Estimates for ideal, clean interfaces

Within ML-estimated r²SCAN+rVV10, a film of SrPd2(111) [Fd-3m] on ZnSnF6(01-12) [R-3] (remark: this method failed a lab check: work of separation) is found to have a work of separation of 2.12 J/m². Within ML-estimated r²SCAN+rVV10, a film of ZrAl3(001) [I4/mmm] on CuAlO2(01-12) [R-3m] (remark: this method failed a lab check: work of separation) is found to have a work of separation of 1.72 J/m². a film of LaSn3(111) [Pm-3m] on Co2FeGa(111) [Fm-3m] was studied in ML-estimated r²SCAN+rVV10, where its work of separation equals 3.03 J/m². a film of Ru(10-10) [P6_3/mmc] on ScB2(11-20) [P6/mmm] was studied in ML-estimated r²SCAN+rVV10, where its work of separation equals 4.63 J/m². a film of W(110) [Pm-3n] on YNbO4(010) [C2/c] was studied in ML-estimated r²SCAN+rVV10 (remark: this method failed a lab check: work of separation), where its work of separation equals 1.51 J/m². Within ML-estimated r²SCAN+rVV10, Pbam Ca2SnO4(010) on Pnma GdGaO3(001) is found to have a work of separation of 2.5 J/m². Within ML-estimated r²SCAN+rVV10, a film of Mo2N(001) [I4_1/amd] on YSi(001) [Cmcm] is found to have a work of separation of 2.43 J/m². P21/c MoO2(100) on Pm-3m NbIr3(111) was studied in ML-estimated r²SCAN+rVV10, where its work of separation equals 2.7 J/m². a film of Ti2InN(0001) [P6_3/mmc] on KLaO2(0001) [R-3m] was studied in ML-estimated r²SCAN+rVV10 (remark: this method failed a lab check: work of separation), where its work of separation equals 0.49 J/m². Within ML-estimated r²SCAN+rVV10, a film of Pt(100) [Fm-3m] on NbRh3(110) [Pm-3m] is found to have a work of separation of 5.62 J/m². Within ML-estimated r²SCAN+rVV10, a film of ZnAl2S4(111) [Fd-3m] on ZrO2(111) [Fm-3m] is found to have a work of separation of 1.43 J/m². a film of ScTaO4(110) [P2/c] on LiI(110) [Fm-3m] was studied in ML-estimated r²SCAN+rVV10, where its work of separation equals 0.52 J/m². Ga(010) on C-ended WC(0001) (tungsten carbide structure) was studied in ML-estimated r²SCAN+rVV10 (remark: this method has passed no lab check, and failed one on pairs that react), where its work of separation equals 3.62 J/m². Within ML-estimated r²SCAN+rVV10, a film of LaInO3(100) [Pnma] on SnO2(100) [P4_2/mnm] is found to have a work of separation of 2.02 J/m². Within ML-estimated r²SCAN+rVV10, a film of GaO2H(100) [Pnma] on BN(0001) [P6_3/mmc] is found to have a work of separation of 0.27 J/m². a film of MoP(10-11) [P-6m2] on Ir3Si(001) [I4/mcm] was studied in ML-estimated r²SCAN+rVV10, where its work of separation equals 4.56 J/m².